Properties predicted by machine learning (not simulated directly).

Q: What does ML-r²SCAN+rVV10 with HSE06 band edges give for single-layer SnO/VTe₂ (remark: this method failed a lab check)?
A: The electron barrier is 2.52 eV.

Q: What does ML-r²SCAN+rVV10 with HSE06 band edges give for single-layer TiS₃/Cu(111) (remark: this method failed a lab check)?
A: The electron barrier is 0.19 eV.

Q: What does ML-r²SCAN+rVV10 with HSE06 band edges give for single-layer Sb₂Te₃/Td-WTe₂ (remark: this method failed a lab check)?
A: The electron barrier is 0.29 eV.

Q: What does ML-r²SCAN+rVV10 with HSE06 band edges give for monolayer MoSe2 on TiTe2 (remark: this method failed a lab check)?
A: The electron barrier is 1.15 eV.

Task: estimate the ML-r²SCAN+rVV10 with HSE06 band edges result for single-layer InSe/Rh(111) (remark: this method failed a lab check).
Answer: electron barrier 0.52 eV

Q: What does ML-r²SCAN+rVV10 with HSE06 band edges give for single-layer MoSi₂N₄/Ga(010) (remark: this method failed a lab check)?
A: The electron barrier is 0.79 eV.

Q: What does ML-r²SCAN+rVV10 with HSE06 band edges give for monolayer MoS2 on TaN(110) (remark: this method failed a lab check)?
A: The electron barrier is 0.54 eV.

Task: estimate the ML-r²SCAN+rVV10 with HSE06 band edges result for single-layer WSe₂/Pt(111) (remark: this method failed a lab check).
Answer: electron barrier 1.17 eV

Q: What does ML-r²SCAN+rVV10 with HSE06 band edges give for single-layer BiOCl/Pt₃Sn(111) (remark: this method failed a lab check)?
A: The electron barrier is 0.28 eV.

Q: What does ML-r²SCAN+rVV10 with HSE06 band edges give for single-layer h-BN/Ta(111) (remark: this method failed a lab check)?
A: The electron barrier is 1.46 eV.

Task: estimate the ML-r²SCAN+rVV10 with HSE06 band edges result for single-layer ZrS₂/Cu(100) (remark: this method failed a lab check).
Answer: electron barrier 0.37 eV

Q: What does ML-r²SCAN+rVV10 with HSE06 band edges give for single-layer α-In₂Se₃ (tetrahedral In down)/RhTe₂ (remark: this method failed a lab check)?
A: The electron barrier is 0.99 eV.

Task: estimate the ML-r²SCAN+rVV10 with HSE06 band edges result for single-layer WSi₂N₄/ZrN(100) (remark: this method failed a lab check).
Answer: electron barrier -0.05 eV

Task: estimate the ML-r²SCAN+rVV10 with HSE06 band edges result for single-layer MoSe₂/1T-TaSe₂ (remark: this method failed a lab check).
Answer: electron barrier 1.13 eV

Task: estimate the ML-r²SCAN+rVV10 with HSE06 band edges result for single-layer MoS₂/TiS₂ (remark: this method failed a lab check).
Answer: electron barrier 1.61 eV

Q: What does ML-r²SCAN+rVV10 with HSE06 band edges give for monolayer ZrSe2 on Fe(110) (remark: this method failed a lab check)?
A: The electron barrier is 0.31 eV.